Estimates, from a fitted model

ML-estimated lattice parameter a of Bi$_{1.49}$Sb$_{0.51}$YO$_4$Cl (P4/mmm) at 300 K: 0.384 nm
ML-estimated lattice parameter a of SiV$_2$ (I4/mcm) at 300 K: 0.591 nm
ML-estimated lattice parameter a of Au$_{0.08}$Pd$_{0.92}$Te$_2$ (P$\bar{3}$m1) at 300 K: 0.396 nm
ML-estimated lattice parameter a of Ni$_{0.2}$Cu$_{0.8}$Fe$_2$O$_4$ (Fd$\bar{3}$m) at 300 K: 0.90 nm